Rough figures, taken from calculations and perturbed at random

| formula | space group | system | theory | remark | result |
|---|---|---|---|---|---|
| hafnon (HfSiO4) | - | Hf vacancy beside Si at a Hf site | approximate HSE06 | - | binding energy (positive if they attract) (between neutral defects) 1.83 eV |
| wurtzite AlN | - | Li_Al-Mg_Al pair | approximate HSE06 | - | fixed-charge binding energy for Li_Al(0) + Mg_Al(0) → Li_Al–Mg_Al(0) 0.78 eV |
| quartz (SiO2) | P3221 | C_O substitutional defect next to the V_O defect | approximate HSE06 | C_O–v_O(+1) has rearranged away from the named sites | pair binding energy at total charge +1 2.36 eV |
| β-Ga2O3 | - | N at a site normally held by O immediately neighbouring the H_i defect | approximate HSE06 | - | +3/+2 level relative to the VBM 1.25 eV |
| 4H-SiC | P63mc | substitutional Sc on the Si sublattice beside substitutional F on the C sublattice | approximate HSE06 | - | complex binding energy for total charge -1 1.6 eV |
| wurtzite GaN | - | vacant nitrogen site beside a silicon atom occupying a gallium site | approximate HSE06 | Si_Ga–v_N(+4) may not be converged | +4/+2 level relative to the VBM 0.35 eV |
| θ-Al2O3 | - | interstitial H in the first coordination shell of N occupying one O site | approximate HSE06 | - | binding energy (positive if they attract) (N_O(-1) + H_i(+1) → N_O–H_i(0)) 2.41 eV |
| polar orthorhombic HfO2 | - | magnesium in place of one hafnium atom beside substitutional lanthanum on the hafnium sublattice | approximate HSE06 | - | stabilization energy of the pair in La_Hf(-1) + Mg_Hf(-2) → La_Hf–Mg_Hf(-3) -0.34 eV |
| Si | Fd-3m | S hopping via vacancies, diamond-cubic, on Si's site, paired with a vacancy of Si, charge +1, unpaired electrons: 1 | approximate HSE06 | The lowest form's or the saddle's largest moves, in the smaller cell and then in HSE06, add up to over 0.8 Å, so HSE06's value is less sure | long-range migration barrier (in all three dimensions) 2.19 eV |
| InGaZnO4 | P2/m | nearest-neighbour configuration of a vacancy left by a missing Ga atom and Zn substituting for Ga, an ordered alloy | approximate HSE06 | Zn_Ga–v_Ga(-4) may not be converged; v_Ga can rearrange into a lower defect | complex binding energy, Zn_Ga(-1) + v_Ga(-3) → Zn_Ga–v_Ga(-4) -0.69 eV |
| monoclinic ZrO2 | - | N on O's site next to Sc on Zr's site | approximate HSE06 | - | binding energy (positive if they attract) (N_O(-1) + Sc_Zr(-1) → N_O–Sc_Zr(-2)) -0.36 eV |
| HfZrO4 | Pc | Mg substituting for Hf paired with Mg occupying one Hf site at nearest-neighbour distance, an ordered alloy | approximate HSE06 | the host may rearrange around Mg_Hf–Mg_Hf(0); the host may rearrange around Mg_Hf(0) | pair binding energy (Mg_Hf(0) + Mg_Hf(0) → Mg_Hf–Mg_Hf(0)) 1.65 eV |
| wurtzite ZnO | - | N-on-O substitution paired with F substituting for O at nearest-neighbour distance | approximate HSE06 | - | binding energy in the neutral charge state 1.61 eV |
| bulk 2H-WSe2 | - | Mo on W's site next to a vacancy of Se | approximate HSE06 | - | binding energy (positive if they attract) (Mo_W(0) + v_Se(0) → Mo_W–v_Se(0)) 0.12 eV |
| germanium | - | Sn in place of one Ge atom paired with a missing Ge atom | approximate HSE06 | - | (-1/-2) level measured from the valence band maximum -0.08 eV |
| bixbyite In2O3 | - | Al on In's site next to Hf on In's site | approximate HSE06 | - | binding energy (positive if they attract) (Fermi level at the conduction band's bottom) 0.06 eV |
| hexagonal La2O3 | - | N on O's site next to N on O's site | approximate HSE06 | N_O–N_O(+4) may not be converged; the host may rearrange around N_O(+2); a level of N_O–N_O may be missing | energy lowering upon pairing, N_O(+2) + N_O(+2) → N_O–N_O(+4) 3.46 eV |
| GaP | F-43m | N(i) carrying total charge 0, zinc-blende, unpaired electrons: 1 | approximate r2SCAN | - | rate-limiting migration barrier (in all three dimensions) 1.68 eV |
| rutile GeO2 | - | complex of As at a Ge site and As at a Ge site | approximate HSE06 | at or just beyond a band edge in HSE06 | transition level above valence band (0/-2) 3.92 eV |